A fitted model's guesses for real and hypothetical materials (not simulated directly).

1. Sc₅CuAg₂Pd₆Au₁₀ (C2/m, monoclinic): ML-r²SCAN rms Fermi velocity 5.14 ×10⁵ m/s
2. ScNbV₄ (F4̄3m, cubic): ML-r²SCAN rms Fermi velocity 1.88 ×10⁵ m/s
3. LaCa₂ScGa₄ (R3̄m, rhombohedral): ML-r²SCAN rms Fermi velocity 5.60 ×10⁵ m/s
4. Hf₂B₂Mo₃As (I4/mcm, tetragonal): ML-r²SCAN rms Fermi velocity 3.95 ×10⁵ m/s
5. CoZnP (P4/nmm, tetragonal): ML-r²SCAN rms Fermi velocity 4.13 ×10⁵ m/s
6. NiCoAs₂O₂ (P6̄m2, hexagonal): ML-r²SCAN rms Fermi velocity 3.92 ×10⁵ m/s
7. AlTi₂Ni₉ (P4/mmm, tetragonal): ML-r²SCAN rms Fermi velocity 2.39 ×10⁵ m/s
8. Ta3SiAg3Ge2 (P312): ML-r²SCAN rms Fermi velocity 3.33 ×10⁵ m/s